Surrogate-model predictions

| formula | space group | system | functional | result |
|---|---|---|---|---|
| rock-salt ZrN | #225 | vacancy-assisted diffusion of substitutional vanadium on N sites | ML-estimated r2SCAN | migration barrier 3.8 eV |
| monoclinic ZrO₂ | - | pair made of an interstitial Li atom and a Sr dopant on a Zr site | ML-HSE06 | pair binding energy (neutral defects, positive means attraction) 3.99 eV |
| corundum (Al₂O₃) | - | pair made of an interstitial Cr atom and an As dopant on an Al site | estimated HSE06 | pair binding energy (As(Al)× + Crᵢ× ⇌ (As(Al)–Crᵢ)×, positive means attraction) 1.51 eV |
| ZnO | - | pair made of a Zn interstitial and a Ga dopant on a Zn site | surrogate HSE06 | pair binding energy (n-type limit, EF = Ec, positive means attraction) -0.55 eV |